A fitted model's guesses for possibly hypothetical materials.

ML-r²SCAN run on monoclinic Co16FeTa2B7 (space group Cm) finished: interband contribution to ε2 at 2 eV = 25
ML-r2SCAN+rVV10 run on monoclinic RhNd3NTe (space group P2_1/m) finished: interband contribution to ε2 at 2 eV = 9
ML-r²SCAN run on LiEuH3 (space group Pm-3m) finished: interband contribution to ε2 at 2 eV = 1.7
ML-r²SCAN run on tetragonal Co2USi2 (space group I4/mmm) finished: interband contribution to ε2 at 2 eV = 17
ML-r²SCAN run on U2V6As7Pd27 (space group Pmm2) finished: interband contribution to ε2 at 2 eV = 23
ML-r²SCAN run on orthorhombic Pt3PdLa4 (space group Pmm2) finished: interband contribution to ε2 at 2 eV = 13
ML-r²SCAN run on tetragonal Ga3Ho2YSi2As (space group P4/nmm) finished: interband contribution to ε2 at 2 eV = 21
ML-r²SCAN run on orthorhombic Nb5W2GeB2 (space group Amm2) finished: interband contribution to ε2 at 2 eV = 25
ML-r²SCAN run on orthorhombic Pd2LuAs (space group Pnma) finished: interband contribution to ε2 at 2 eV = 18
ML-r²SCAN run on tetragonal Sc3Hf2Y3P8 (space group P4mm) finished: interband contribution to ε2 at 2 eV = 10
ML-r²SCAN run on tetragonal Al2GaAuCa (space group I4mm) finished: interband contribution to ε2 at 2 eV = 26
ML-r²SCAN run on monoclinic SnCu2Rh8 (space group C2/m) finished: interband contribution to ε2 at 2 eV = 30